yttria (C2/m), substitutional lanthanum on the yttrium site by ML-r2SCAN with HSE06 band edges (remark: further charges may be stable) → transition level above valence band (0/-1) 5.43 eV